Values estimated by a neural network for materials that may not exist.

Calculations on Be3Sc9Hf2B18 [R32, No. 155] with ML-DFT (r2SCAN) yield an enthalpy of formation of -0.82 eV/atom.

Calculations on V and Hg on each other's sites in V6AuHg2 [I-43d] (charge: 0) with ML-DFT (r2SCAN) yield an energy required to interchange two atoms on nearby lattice sites of 0.99 eV.

Calculations on Pd2W5 [R-3m] with ML-DFT (r2SCAN) yield a shear modulus of 105 GPa.

Calculations on the InAs1−xSbx (x = 0.125)/InxGa1−xAs (x = 0.375) heterojunction on In0.25Ga0.75As(001) with ML-HSE06 + SOC (remark: this method failed a lab check) yield a valence-band edge of InAs0.875Sb0.125 above that of In0.375Ga0.625As of 0.41 eV.